Crystal, Symmetry, System, Functional, Remark, Result
(0001) Hf2Rh3Al surface, "P-3m1, #164", -, ML-DFT-r2SCAN, -, electron work function 4.57 eV
Ba0.5Ca0.5SnO3/NaSbO3 heterojunction grown on SrTiO3(001), -, -, an ML model of a dielectric-dependent hybrid + spin-orbit coupling, this method failed a lab check, CBO (second layer relative to the first layer) -1.34 eV
Cs3TlBr4, P2/c, -, ML-r2SCAN+rVV10, -, estimated band gap 4.22 eV
Y2NiIr3Cu4, "P-4m2, #115", -, ML-DFT-r2SCAN, -, plasma energy ħω_p 3.18 eV
AgRhP2O7, P21/c, (110) surface, an ML model of the study of adsorption in HSE06+D4 (starting from r2SCAN's structures), -, fluorine adsorption energy E_ads at the HSE06-D4 level 0.12 eV
LiPbGaF6, "C2/c, #15", -, ML-DFT-r2SCAN, -, rigidity modulus 22.5 GPa
(10-1) YZrTaN4 surface, "P2_1, #4", -, ML-DFT-r2SCAN, -, surface energy σ 1.54 J/m2
(101) Sr21La3As24Pd16 surface, "P4/mmm, #123", -, ML-DFT-r2SCAN, -, surface energy σ 0.81 J/m2
Sc4GaAsN, "Cmcm, #63", -, ML-DFT-r2SCAN, -, estimated band gap 0.00 eV
InAlTe3, "Cc, #9", Si_Al, ML-r2SCAN+rVV10 with HSE06 band edges, further charges may be stable, trap level E_t − E_v (0/+1) 1.19 eV
YPt3(100)/CrSi2(10-10) interface, -, -, ML-r2SCAN+rVV10, this method failed a lab check, interfacial work of separation 4.51 J/m2
(10-14) Ti3N2 surface, "R-3m, #166", -, ML-DFT-r2SCAN, -, electron work function 3.26 eV
Hf7ZrO16, "P-1, #2", Nb_Zr, ML-r2SCAN with HSE06 band edges, further charges may be stable, trap level E_t − E_v (-1/0) 4.27 eV
β-Al0.5In0.5GaO3/β-Ga2O3 heterojunction grown on β-Al0.25In0.25Ga1.5O3(010), -, -, an ML model of a dielectric-dependent hybrid + spin-orbit coupling, this method failed a lab check, CBO (second layer relative to the first layer) 0.06 eV
SrGa3Fe3Cu3, C2, (311) surface, ML-DFT-r2SCAN, -, electron work function 3.84 eV
crystalline OsC on amorphous ZrO2, -, -, ML-DFT-r2SCAN, a learned potential made the glass; this method failed a lab check, gate electrode EWF 4.46 eV
Li2Si2O5·10H2O, "Aea2, #41", -, ML-r2SCAN+rVV10, -, heat of formation -1.48 eV per atom
InAs/In0.4375Ga0.5625As0.25Sb0.75 heterojunction grown on InP(110), -, -, ML-HSE06 + spin-orbit coupling, this method failed a lab check, VBO (first layer relative to the second layer) -0.66 eV
"amorphous germanium-silicon-antimony-tellurium-sulfur (25 at.% Ge, 22 at.% Si, 5 at.% Sb, 26 at.% Te and 22 at.% S)", -, -, ML-r2SCAN+D3, a learned potential made the glass, form. energy -0.07 eV per atom
(001) BaAu3Ti surface, "Cmcm, #63", -, ML-DFT-r2SCAN, -, surface energy σ 0.80 J/m2
SrZn2P2(0001)/GeS(001) stack, -, -, ML-r2SCAN+rVV10 with HSE06 band edges, -, VBO (film relative to the substrate) 0.31 eV
CrLaNa2O5, "P4/mmm, #123", -, ML-DFT-HSE06, -, estimated band gap 2.06 eV
vanadyl arsenate, "P4/n, #85", Mo_V, ML-DFT-HSE06, further charges may be stable, trap level E_t − E_v (0/+1) 2.40 eV
RuAu3, "Pm-3m, #221", -, ML-PBEsol + spin-orbit coupling, -, intrinsic resistivity at 300 K 20.6 micro-ohm cm